| Crystal | Functional | Remark | Result |
|---|---|---|---|
| amorphous In$_{0.9}$Hf$_{0.1}$O$_{1.55}$/InAs interface | ML-r²SCAN with hybrid band edges | a learned potential made the glass; this method failed a lab check | CBO (In$_{0.9}$Hf$_{0.1}$O$_{1.55}$ − InAs) 0.40 eV |
| amorphous B0.5Ga0.5O0.91N0.39 on InSb | ML-r²SCAN with hybrid band edges | a learned potential made the glass; this method failed a lab check | CBO (B$_{0.5}$Ga$_{0.5}$O$_{0.91}$N$_{0.39}$ − InSb) 2.88 eV |
| amorphous SiO$_{0.44}$N$_{1.04}$/Si$_3$Ge interface | ML-r²SCAN with hybrid band edges | a learned potential made the glass; this method failed a lab check | CBO (Si$_1$O$_{0.44}$N$_{1.04}$ − Si$_3$Ge) 2.35 eV |
| amorphous SiZrO$_4$/Ge interface | ML-r²SCAN with hybrid band edges | a learned potential made the glass; this method failed a lab check | CBO (SiZrO$_4$ − Ge) 3.07 eV |